Predictions of a model fitted to DFT for materials that may not exist (not calculations):

ML-r²SCAN+rVV10 run on hexagonal Zr3Sc3Al2B10 (10-10) surface (P-62m) finished: surface energy per unit area = 2.67 J/m2
ML-r²SCAN+rVV10 run on melt-quenched amorphous AlYON (24.8 at.% Al, 17.3 at.% Y, 47.5 at.% O and 10.4 at.% N) (remark: a learned potential made the glass) finished: tensile modulus = 130 GPa
ML-DFT-r2SCAN run on VNi2Ga on Cd2SeTe(001) finished: interface energy = 0.72 J/m2
ML-DFT-r2SCAN run on orthorhombic AcSbO4 (Immm), temperature: 300 finished: average lattice thermal conductivity κL at 300 K without isotope scattering (Boltzmann transport equation, r2SCAN) = 5.2 W/mK
ML-DFT-r2SCAN run on monoclinic ScSrZrN3 (C2/m) finished: E_f = -1.77 eV atom⁻¹
ML-r²SCAN+rVV10 run on Tl(0001) on Zr-ended SrZrO3(101) (orthorhombic perovskite structure) (remark: this method failed a lab check) finished: work of separation W_sep = 0.62 J/m2
ML-DFT-r2SCAN run on ZnS(001)/Ir2Si interface finished: interface energy = 1.36 J/m2
ML-r²SCAN+rVV10 run on monoclinic K3Rb4NaBi4Au4 (C2), temperature: 300 finished: average lattice thermal conductivity κL at 300 K without isotope scattering (Boltzmann transport equation, r2SCAN) = 0.306 W/mK
ML-DFT-r2SCAN run on cubic LaNi2 (Fd-3m) finished: plasma frequency = 3.49 eV
ML-DD-RSH-CAM run on chalcopyrite BeGeN2, point defect Ge_N (remark: further charges may be stable) finished: (0/-1) acceptor level above the valence band = 3.39 eV
ML-DFT-r2SCAN run on Ca2Ti4O9F2 (C2/m) (remark: without LO-TO splitting) finished: highest Γ-point phonon frequency = 840 cm-1
ML-r²SCAN+rVV10 with HSE06 band edges run on cubic PbS(111)/tetragonal AlInP2(112) [zincblende (110)] stack finished: valence band offset of PbS with respect to AlInP2 = 0.91 eV